Estimated by a model fitted to DFT

- 4H-SiC in P63mc, Ge on Si's site next to Sc on C's site: estimated HSE06 hybrid DFT (remark: shallow levels aren't counted) (0/-) thermodynamic transition level above the valence band edge 1.75 eV